Estimates for ideal, clean interfaces

- hexagonal Ru(10-10)/orthorhombic Sr2Si(001) interface: ML-predicted r2SCAN+rVV10 (remark: this method failed a lab check: work of separation) interfacial work of separation 2.77 J m-2
- tetragonal WSi2(101)/monoclinic Al2O3(100) interface: ML-predicted r2SCAN+rVV10 (remark: this method failed a lab check: work of separation) interfacial work of separation 0.32 J m-2
- tetragonal Nb5Se4(110)/cubic HfO2(111) interface: ML-predicted r2SCAN+rVV10 (remark: this method failed a lab check: work of separation) interfacial work of separation 0.84 J m-2
- tetragonal AlInP2(112) [zincblende (110)]/cubic GaAs(110) interface: ML-predicted r2SCAN+rVV10 interfacial work of separation 1.85 J m-2
- Pm-3m YbIn(111) on P63/mmc V2AlC(0001): ML-predicted r2SCAN+rVV10 interfacial work of separation 3.05 J m-2
- film of Hf(0001) on HfSi(111) (FeB type): ML-predicted r2SCAN+rVV10 (remark: this method has passed no lab check, and failed one on pairs that react) interfacial work of separation 3.61 J m-2
- B20 PdGa(100)/tetragonal RbAlF4(100) interface: ML-predicted r2SCAN+rVV10 (remark: this method failed a lab check: work of separation) interfacial work of separation 0.36 J m-2
- cubic NbO(100)/fcc Au(100) interface: ML-predicted r2SCAN+rVV10 interfacial work of separation 3.27 J m-2
- P-3m1 PtTe2(0001) on Fm-3m Al(100): ML-predicted r2SCAN+rVV10 interfacial work of separation 0.77 J m-2
- I-4 Zr3Te(110) on R3m BaTiO3(11-20): ML-predicted r2SCAN+rVV10 (remark: this method failed a lab check: work of separation) interfacial work of separation 2.53 J m-2
- cubic V3Sb(110)/bcc Cr(110) interface: ML-predicted r2SCAN+rVV10 interfacial work of separation 4.52 J m-2
- R-3c Ni3C(01-12) on Pm-3m CoAl(110): ML-predicted r2SCAN+rVV10 interfacial work of separation 4.28 J m-2
- hexagonal Ni3N(10-11)/B2 YAg(111) interface: ML-predicted r2SCAN+rVV10 interfacial work of separation 4.03 J m-2
- TiO2(100) (P42/mnm)/rhombohedral RbSmSe2(10-14) interface: ML-predicted r2SCAN+rVV10 interfacial work of separation 0.69 J m-2
- tetragonal Nb4N5(100)/trigonal MgI2(0001) interface: ML-predicted r2SCAN+rVV10 (remark: this method failed a lab check: work of separation) interfacial work of separation 0.5 J m-2
- film of Pd(111) on Si3N4(10−10) (α-silicon nitride structure): ML-predicted r2SCAN+rVV10 (remark: this method failed its lab check) interfacial work of separation 2.51 J m-2
- monoclinic As2Te3(001)/loellingite FeAs2(010) interface: ML-predicted r2SCAN+rVV10 interfacial work of separation 0.54 J m-2
- P63/mmc MnAs(10-10) on Im-3m V(100): ML-predicted r2SCAN+rVV10 interfacial work of separation 3.19 J m-2
- P213 PtAl(100) on Fm-3m ThSe(100): ML-predicted r2SCAN+rVV10 interfacial work of separation 1.94 J m-2
- tetragonal Ag4SiO4(101)/tetragonal BaSe3(101) interface: ML-predicted r2SCAN+rVV10 interfacial work of separation 1.25 J m-2
- orthorhombic CoB(001)/cubic ErSb(100) interface: ML-predicted r2SCAN+rVV10 interfacial work of separation 2.35 J m-2
- film of CoAl(110) on BaO-terminated BaZrO3(001) (cubic perovskite type): ML-predicted r2SCAN+rVV10 (remark: this method failed a lab check: a work of adhesion's change between two substrates) interfacial work of separation 0.83 J m-2
- hexagonal Nb4AlC3(0001)/B2 HoMg(100) interface: ML-predicted r2SCAN+rVV10 interfacial work of separation 3.02 J m-2
- hexagonal MgB2(10-11)/C15 YRh2(111) interface: ML-predicted r2SCAN+rVV10 interfacial work of separation 3.13 J m-2